Surrogate-model predictions

I4/mmm La2O2Te(103) on P21/m HfS3(001) | estimated r2SCAN+rVV10 | ideal work of separation: 0.47 J m⁻²
In(101) on N-ended Ti3AlN(111) (antiperovskite structure) | estimated r2SCAN+rVV10 (remark: this method has passed no lab check, and failed one on pairs that react) | ideal work of separation: 1.52 J m⁻²
Pm-3m LaZn(110)/P4/nmm zirconium monosulfide (001) | estimated r2SCAN+rVV10 | ideal work of separation: 1.26 J m⁻²
Pnma LaScO3(100) on F-43m AlP(110) | estimated r2SCAN+rVV10 | ideal work of separation: 1.96 J m⁻²
Fm-3m tantalum nitride (100)/Cmcm CaPtO3(010) | estimated r2SCAN+rVV10 (remark: this method failed a lab check: work of separation) | ideal work of separation: 2.14 J m⁻²
Fm-3m lanthanum phosphide (100)/P4/nmm lanthanum fluorosulfide (001) | estimated r2SCAN+rVV10 | ideal work of separation: 0.5 J m⁻²
P-62m palladium silicide (0001)/P-3m1 zirconium disulfide (0001) | estimated r2SCAN+rVV10 (remark: this method failed a lab check: work of separation) | ideal work of separation: 1.11 J m⁻²
interface between antimony(0001) and iridium oxide (101) | estimated r2SCAN+rVV10 (remark: this method has passed no lab check, and failed one on pairs that react) | ideal work of separation: 1.05 J m⁻²
Pm-3m YbPd(110)/Fm-3m cadmium oxide (100) | estimated r2SCAN+rVV10 (remark: this method failed a lab check: work of separation) | ideal work of separation: 1.96 J m⁻²
Pm-3m ScPt3(110) on P63/mmc Pr(0001) | estimated r2SCAN+rVV10 | ideal work of separation: 3.94 J m⁻²
Pmc2_1 AlGaN2(010) [wurtzite (10-10)]/Pnma dicalcium silicide (001) | estimated r2SCAN+rVV10 | ideal work of separation: 1.64 J m⁻²
P-3m1 Ni2In3(10-10)/Pmmn Cu3Al(021) | estimated r2SCAN+rVV10 | ideal work of separation: 3.13 J m⁻²
Cmcm ScSi(001) on P63/mcm Ti5Si3(0001) | estimated r2SCAN+rVV10 | ideal work of separation: 2.99 J m⁻²
P-6m2 molybdenum phosphide (10-10)/P4/mmm BaNb4O6(001) | estimated r2SCAN+rVV10 | ideal work of separation: 1.59 J m⁻²
R-3m RbYS2(0001)/R-3m barium hexafluorotitanate (11-20) | estimated r2SCAN+rVV10 | ideal work of separation: 0.26 J m⁻²
P-3m1 TiTe2(0001) on Cmcm KCuO2(010) | estimated r2SCAN+rVV10 (remark: this method failed a lab check: work of separation) | ideal work of separation: 0.22 J m⁻²
Pm-3m VTc(110)/Pbcn ditungsten carbide (010) | estimated r2SCAN+rVV10 | ideal work of separation: 5.36 J m⁻²
P6_3/mmc erbium(0001)/Pmmn Cu3Al(100) | estimated r2SCAN+rVV10 | ideal work of separation: 3.14 J m⁻²
P6_3/mmc beryllium(0001)/I-42d CaGeN2(110) | estimated r2SCAN+rVV10 (remark: this method failed a lab check: work of separation) | ideal work of separation: 1.65 J m⁻²
P6/mmm SrAg5(0001) on Pnma Ni3B(010) | estimated r2SCAN+rVV10 | ideal work of separation: 2.84 J m⁻²
P-3m1 Ba5Ta4O15(0001) on R-3 CaSnO3(0001) | estimated r2SCAN+rVV10 | ideal work of separation: 1.91 J m⁻²
R-3m RbErO2(0001)/Fddd silver sulfate (001) | estimated r2SCAN+rVV10 | ideal work of separation: 0.47 J m⁻²
Pnma TlAgTe(001)/Pnma lead chloride (001) | estimated r2SCAN+rVV10 | ideal work of separation: 0.23 J m⁻²
Pm-3m TaIr3(110)/F-43m gallium arsenide (110) | estimated r2SCAN+rVV10 (remark: this method failed a lab check: work of separation) | ideal work of separation: 3.32 J m⁻²